Crystal	Symmetry	Case	Theory	Remark	Result
Ag6ZnF12	P-4m2	-	ML-r2SCAN	-	predicted band gap 0.0 eV
In4Mg5Pd	P4/mmm, tetragonal	-	ML-r2SCAN	-	predicted band gap 0.0 eV
amorphous Y2O3-doped SiO2 (19.8 mol% Y2O3)	-	-	ML-HSE06	a learned potential made the glass	predicted gap with tail states 5.8 eV
c-BN	-	H_i defect	an ML model of the study of a defect (r2SCAN, against HSE06's band edges)	further charges may be stable	defect's formation energy in mid-gap, under the growth that favours it 5.1 eV
(01-13) Ca6HgO17Ti5 surface	P3c1, trigonal	from the bulk band edges	ML-r2SCAN	-	ionization energy 6.2 eV
SNiPtGa	P63mc	-	ML-r2SCAN	-	formation energy -0.5 eV/atom
ZrZn2 on ZnO(10-10)	-	-	ML-r2SCAN with HSE06 band edges	this method failed a lab check	electron barrier -0.3 eV
ScAuGa2	P4/mmm	neutral Ga vacancy, Ga-rich	ML-r2SCAN	-	formation energy 0.9 eV
Bi2Se2Te	R-3m, rhombohedral	-	ML-r2SCAN	-	predicted band gap 1.0 eV
orthorhombic CaB2O4(001) grown on cubic ZnS(110)	-	-	ML-r2SCAN+rVV10 with HSE06 band edges	-	valence offset (film less substrate) -1.7 eV
InSrY2	Pnma, orthorhombic	-	ML-r2SCAN	-	predicted band gap 0.0 eV
junction between GaSb and In0.25Al0.75As0.5625Sb0.4375, (001) orientation, at the in-plane lattice constant of In0.375Al0.625As	-	-	ML-HSE06 with spin–orbit coupling	this method failed a lab check	hole barrier from the first layer into the second 0.8 eV
(110) GdSc4Zn5 surface	P4/mmm, tetragonal	-	ML-r2SCAN	-	surface energy 1.4 J/m2
In0.8125Ga0.1875As0.1875P0.8125/GaAs0.5Sb0.5 on InP(001)	-	-	ML-HSE06 with spin–orbit coupling	this method failed a lab check	hole barrier from the first layer into the second -0.7 eV
CaSnS3	Cmcm	at 300 K	ML-r2SCAN	-	isotopically pure lattice thermal conductivity 4 W/(m K)
Ag4CdS12Sc2SiZr2	I-4, tetragonal	-	ML-r2SCAN	-	shear modulus 16 GPa